crystal & symmetry & theory & result \\
\hline
Ba$_{6}$La$_{2}$Co$_{4}$O$_{15}$ & Cc, monoclinic & ML-r²SCAN+U & hole mass 21.0 m_e \\
Li$_{4}$La$_{2}$HfTiSe$_{2}$O$_{13}$ & Cmcm, orthorhombic & ML-r²SCAN+rVV10, without spin-orbit coupling, averaged at 300 K, over all directions & mean hole mass 2.49 mₑ \\
CuTa$_{2}$NS$_{10}$ & Pmm2, orthorhombic & ML-r²SCAN+rVV10 & hole mass 1.40 m_e \\
CsRa$_{2}$ReO$_{6}$ & P$\bar{1}$, triclinic & ML-DFT-r2SCAN & hole mass 6.0 m_e \\
Bi$_{3}$AsS$_{6}$ & R3m, rhombohedral & ML-HSE06 + spin-orbit coupling & hole mass 0.71 m_e \\
Be4Se3S & P3m1 & ML-r²SCAN+rVV10 & hole mass 0.68 m_e \\
MgHgZn$_{2}$S$_{4}$ & I$\bar{4}$2m, tetragonal & ML-DFT-r2SCAN & hole mass 0.97 m_e \\
Ca3SbAs & Pmmn & ML-r²SCAN+rVV10 & hole mass 0.52 m_e \\
CsVOF4 & Pnma & ML-DFT-r2SCAN & hole mass 15.5 m_e \\
CaCr2(PO4)2 & P-1 & ML-r²SCAN+U & hole mass 18.3 m_e \\
LiGa$_{2}$AgHg$_{2}$Se$_{6}$ & Pna2$_{1}$, orthorhombic & ML-DFT-r2SCAN & hole mass 1.16 m_e \\
LiBrF$_{6}$ & C2/m, monoclinic & ML-r²SCAN+rVV10 & hole mass 3.9 m_e \\
K$_{2}$BiNbO$_{6}$ & Fm$\bar{3}$m, cubic & ML-DFT-r2SCAN & hole mass 2.05 m_e \\
TlK4F5 & C2/m & ML-DFT-r2SCAN & hole mass 3.7 m_e \\
KAcS$_{2}$ & R$\bar{3}$m, rhombohedral & ML-r²SCAN+rVV10 & hole mass 1.86 m_e \\
InGaSb2Te8 & Cmce & ML-DFT-r2SCAN & hole mass 0.52 m_e \\
B$_{7}$H$_{10}$N$_{2}$ & Cccm, orthorhombic & ML-r²SCAN+rVV10 & hole mass 5.2 m_e \\
LaAuS$_{3}$ & P2$_{1}$/c, monoclinic & ML-DFT-r2SCAN & hole mass 1.13 m_e \\
ScSeS$_{3}$ & P2$_{1}$/c, monoclinic & ML-r²SCAN+rVV10 & hole mass 0.91 m_e \\
Rb$_{3}$Lu$_{2}$Br$_{9}$ & R$\bar{3}$c, rhombohedral & ML-r²SCAN+rVV10 & hole mass 1.77 m_e \\
K$_{2}$Ra(TeO$_{3}$)$_{2}$ & R$\bar{3}$m, rhombohedral & ML-DFT-r2SCAN & hole mass 5.1 m_e \\
Rb$_{9}$Ca$_{12}$U$_{3}$Mn$_{4}$O$_{34}$ & Amm2, orthorhombic & ML-r²SCAN+U & hole mass 10.2 m_e \\
NiLa2TiO6 & R3 & ML-r²SCAN+U & hole mass 4.9 m_e \\
Li2Gd3Ag6O14 & P-1 & ML-DFT-r2SCAN & hole mass 5.6 m_e \\
Sr$_{3}$PdAl$_{10}$O$_{20}$ & C2/m, monoclinic & ML-DFT-r2SCAN & hole mass 3.8 m_e \\
BaHfSe$_{3}$ & P4$_{2}$/n, tetragonal & ML-DFT-r2SCAN & hole mass 0.74 m_e \\
C$_{11}$H$_{4}$F$_{3}$GdS & P$\bar{1}$, triclinic & ML-r²SCAN+rVV10 & hole mass 4.4 m_e \\
Al2GeO5 & Cc & ML-DFT-r2SCAN & hole mass 3.06 m_e \\
Si$_{7}$H$_{10}$ClN & Pca2$_{1}$, orthorhombic & ML-r²SCAN+rVV10 & hole mass 3.19 m_e \\
SnCuYSe$_{3}$ & Cmcm, orthorhombic & ML-r²SCAN+rVV10 & hole mass 0.87 m_e \\
Na$_{4}$Ag$_{2}$SbP & P42$_{1}$2, tetragonal & ML-DFT-r2SCAN & hole mass 0.71 m_e \\
KLiCdSnS4 & I-4 & ML-r²SCAN+rVV10 & hole mass 1.30 m_e \\